These calculated values have been blurred a little, so none is exact

polar orthorhombic HfO2, interstitial H next to interstitial O by approximate HSE06 → +2/+1 ionization level above the VBM 0.91 eV